Y6Rh5Sr (Immm); ML-r²SCAN; 700–1350 nm absorption cross section per volume of a sphere in water in the small-particle limit 6.69 μm²/μm³